Rough figures, taken from calculations and perturbed at random

monoclinic HfO2 (P21/c), substitutional Lu on the Hf site and Si occupying one Hf site on neighbouring sites
functional: approximate HSE06
remark: some electrons of Lu_Hf–Si_Hf(-2) may be the host's own; some electrons of Lu_Hf–Si_Hf(-3) may be the host's own
transition level above valence band (-2/-3): 5.11 eV

wurtzite GaN, substitutional Ca on the Ga site as a nearest neighbour of a vacancy on the Ga sublattice
functional: approximate HSE06
remark: Ca_Ga–v_Ga(+2) can rearrange into a lower defect; the host may rearrange around Ca_Ga–v_Ga(+2); Ca_Ga–v_Ga can rearrange into a lower defect
binding energy for E_F pinned at the valence band's top: 2.64 eV

θ-Al2O3, missing Al atom beside Si in place of one Al atom
functional: approximate HSE06
remark: the host may rearrange around Si_Al–v_Al(+1)
binding energy for Si_Al(+1) + v_Al(0) → Si_Al–v_Al(+1): -0.46 eV

4H-SiC, nearest-neighbor pair of the Si vacancy and Ga substituting for Si
functional: approximate HSE06
remark: Ga_Si–v_Si(-1) can rearrange into a lower defect; Ga_Si–v_Si can rearrange into a lower defect; v_Si can rearrange into a lower defect
energy released by the reaction Ga_Si(-1) + v_Si(0) → Ga_Si–v_Si(-1): -0.14 eV

Hf0.5Zr0.5O2 in hafnia's polar orthorhombic form, with Hf and Zr in alternate (001) planes, V_O-V_O complex
functional: approximate HSE06
binding energy, neutral complex from neutral partners: 0.09 eV